Estimates, from a fitted model

For each compound: ML-estimated heat conductivity [W/(m K)]; ML-estimated energy of formation [eV atom⁻¹]; ML-estimated bulk modulus [GPa]; ML-estimated Debye temperature [kelvins]
SRuBi: 6.0 -0.30 117 320
vanadium sulfide VS₃: 3.8 -0.8 42.7 320
lanthanum holmium carbide La₁.₉₅Ho₀.₀₅C₂.₉₃₁: 2.8 -0.34 91 350
palladium molybdenum oxide PdMo₂O₅: 7.6 -1.7 171 410
Ca₈P₂O₁₃: 2.7 -3.3 102 530
K₉SbTe₆: 0.65 -1.0 14.8 140
Rb2W3Si2Be2O16: 2.0 -2.6 77 400
Bi(RbS)3: 0.63 -1.1 16.1 150
CsY(WO₄)₂: 2.5 -2.7 102 300
V2Sb: 7.8 -0.23 116 310
erbium indium oxide Er₄In₂O₉: 6.5 -3.3 155 390
V2W2O9: 4.6 -2.4 137 430
NaAlCr2O8: 3.7 -2.1 45.5 430
Sr3Sc2Ge3O12: 3.5 -3.0 126 520
CoSbSeO: 3.7 -0.76 54 230
CsAgTe: 0.75 -0.74 21.9 140
HoGeTe3: 1.1 -0.8 31.0 170
BaFe(TiO3)2 (C2/c): 1.9 -3.0 132 460
lanthanum neodymium oxide La₀.₅Nd₁.₅O₃: 2.0 -3.7 131 360
TmAsPd: 2.3 -1.2 117 260
CaAgBe: 53 -0.10 55 300
lithium yttrium scandium fluoride LiY₀.₈Sc₀.₂F₄: 4.3 -4.0 77 430
gadolinium holmium tantalum oxide GdHo₆Ta₃O₁₈: 1.6 -3.7 162 420
calcium manganese antimonide Ca₀.₀₆Mn₁.₉₄Sb (P4/nmm): 3.3 -0.15 52 230
KAlBAs₂HO₉ (P2₁/c): 2.4 -2.1 56 460
Al0.85B0.15N (P63mc): 11 -1.5 215 940
NiPS2.45Se0.55: 5.1 -0.42 32.0 220
Nb₃O₆Br: 2.9 -2.6 75 350
barium copper sulfide BaCuS₂: 1.1 -1.3 51 270
LaRuS₂O: 2.0 -1.8 101 290
Ba0.63Sr0.37Si2: 13 -0.46 41.6 330
MgPtS₆Te: 3.4 -0.46 41.9 260